Pt6VRh5 in Cmmm
functional: ML-r²SCAN
hydrostatic bulk modulus: 273 GPa

RaCu₂V₂O₈ in I4₁/acd, tetragonal
functional: ML-r²SCAN
hydrostatic bulk modulus: 83 GPa

Ca13Zn2Br6O9F6 in P-1
functional: ML-r²SCAN
hydrostatic bulk modulus: 52 GPa

Pd4Ag3Hg in R-3m
functional: ML-r²SCAN
hydrostatic bulk modulus: 140 GPa

Au3Cd in I4/mmm
functional: ML-r²SCAN
hydrostatic bulk modulus: 133 GPa

Mn₅Cu₂₀Pd₂Pt₃ in P6₃/mmc, hexagonal
functional: ML-r²SCAN
hydrostatic bulk modulus: 160 GPa

AgVF5 in C2/c
functional: ML-r²SCAN+U
hydrostatic bulk modulus: 25 GPa

Ba₂Sr₃Y₁₀Mg₂₀Rh₅ in R3m, rhombohedral
functional: ML-r²SCAN
hydrostatic bulk modulus: 39 GPa

Au₂Pt in P6₂22, hexagonal
functional: ML-r²SCAN
hydrostatic bulk modulus: 188 GPa

Sc₂TiPO₆ in R3, rhombohedral
functional: ML-r²SCAN+U
hydrostatic bulk modulus: 139 GPa

Li₆Tc₂IrF₁₈ in Pnma, orthorhombic
functional: ML-r²SCAN
hydrostatic bulk modulus: 49 GPa

RuV₂S₄ in P1, triclinic
functional: ML-r²SCAN+rVV10
hydrostatic bulk modulus: 90 GPa